Approximate values from a learned model for known or invented materials (not simulated directly)

When orthorhombic manganese disulfide (space group #29) is calculated with ML-r2SCAN shifted to the HSE06 gap, the n at 589 nm is 4.18.
We ran ML-DFT (r2SCAN) on cubic LaV₂Al₂₀ (space group #227) and found that its absorption cross section per unit volume of a small sphere in water from 400 to 700 nm is 10.5 μm²/μm³.
We ran ML-r2SCAN+U on tetragonal Dy₂Mo₂O₇ (space group #88) (at 300 K) and found that its isochoric heat capacity per unit volume is 2.64 MJ/(m³ K).
When tetragonal Fe₃V₂O₈ (space group #82) is calculated with ML-r2SCAN+U shifted to the HSE06 gap, the estimated onset energy in excess of the band gap E_g is 0.088 eV.
When Mg2BeZnS4 (space group Pmm2) is calculated with ML-r2SCAN+rVV10, the theoretical density is 2.69 g/cc.
When tetragonal Ti₂Ni₂Cu₂InAl (space group #115) is calculated with ML-DFT (r2SCAN), the interband part of Im ε(ω) at a photon energy of 0.75 eV is 37.1.
We ran ML-DFT (r2SCAN) on monoclinic Mg₆Zr₄Al₂O₁₇ (space group #14) and found that its c_V(298 K) is 0.632 J/(g K).
We ran ML-DFT (r2SCAN) on triclinic Na₂SnSi₂O₆(OH)₂ (space group #2) and found that its estimated derivative of the smallest direct gap with respect to ln V is -4.88 eV.